The ML-estimated static dielectric constant of ScNi2TaS6 is on the order of 25.9.